About these data: all values are estimated by a machine-learned model of the named method and are neither calculated nor measured. Some random noise has been added.

The work of separation (relaxed separated slabs minus the joined interface, per unit area, with the impurity on its preferred side) that ML-predicted r2SCAN+rVV10 assigns to Nb(110) on NbB(111) (CrB structure) with 2.4 atoms/nm² of C trapped beneath the film (remark: this method has passed no lab check, and failed one on pairs that react) is 4.6 J/m².
We report the ML-predicted r2SCAN separation energy per unit area (after relaxation, impurity kept on the side that minimizes the energy) for Fe(110) on Zr-ended aluminium diboride-type ZrB2(0001) with 3.8 F atoms per square nanometre trapped beneath the film (remark: not checked against measurements) as 2.6 J/m².
With exchange and correlation described by ML-predicted r2SCAN, the work of separation after relaxation for an interface holding an amount of H equivalent to 0.36 ML between Cu(001) and Al2O3(11-20) (corundum structure) (remark: not checked against measurements) is 0.74 J/m².
Property: relaxed work of separation (impurity left on the energetically preferred surface); system: a film of NiAl(110) on TiO2-ended SrTiO3(001) (cubic perovskite structure) with N at a dose of 7.7e14 cm^-2 at the interface (remark: this method failed a lab check: a work of adhesion's change between two substrates); ML-predicted r2SCAN+rVV10 value: 1.8 J/m2.
If ML-predicted r2SCAN+rVV10 is used for the Mg(0001)/MgO(001) (rock salt structure) interface after the addition of 8.3 Cl atoms per square nanometre (remark: this method failed a lab check: a work of adhesion's change between two substrates), the resulting relaxed adhesion energy (work per area to split the interface, minimized over which surface keeps the impurity) is about 0.43 J/m2.
Evaluating the relaxed work of separation (cost per unit area of detaching the film, with the impurity on the more favourable face) for the Bi(0001)/MgB-ended MgB2(10-14) (aluminium diboride structure) interface with N at 7.8 atoms per nm² (remark: this method has passed no lab check, and failed one on pairs that react) with ML-predicted r2SCAN+rVV10 gives 0.7 J/m².
For the impurity-modified work of separation for the Ag(111)/rhenium diboride-type ReB2(11-20) interface with a sheet density of 8.0e14 Si atoms per cm² (remark: this method has passed no lab check, and failed one on pairs that react), the ML-predicted r2SCAN+rVV10 value is 1.86 J/m².
The impurity-modified work of separation for the Co(0001)/delafossite-type PdCoO2(01-12) interface with 1.3e15 B atoms per square centimetre (remark: this method has passed no lab check, and failed one on pairs that react), according to ML-predicted r2SCAN+rVV10, is 2.83 J/m2.
[ML-predicted r2SCAN] The relaxed separation energy per unit area for NiAl(110) on Si-ended Ti3SiC2(0001) (312 MAX structure) with 5.6e14 N atoms per square centimetre between them (remark: not checked against measurements) is 1.83 J/m².
The entry for a layer of Co(0001) on a substrate of VB(111) (CrB structure) with 4.3 atoms of H per square nanometre sandwiched between them (remark: this method has passed no lab check, and failed one on pairs that react) records the ML-predicted r2SCAN+rVV10 interfacial work of separation as 4.1 J/m2.
